Formula	Symmetry	System	Theory	Remark	Result
BaS(100) [Fm-3m]/C(100) [Fd-3m], lattice match 2	-	-	ML-r2SCAN+rVV10 with HSE06 band edges	-	barrier height for holes going from BaS to C -0.44 eV
BaPbSe2	I41/amd	-	ML-r2SCAN+rVV10	-	modulus of elasticity in shear 22.5 GPa
CaGe2O5	P-1	Li on Ca's site	ML-HSE	further charges may be stable	transition level ε(0/-1) measured from the VBM 0.96 eV
amorphous As42Ge16Se42	-	-	ML-r2SCAN+rVV10	a learned potential made the glass	material density 4.47 g/cc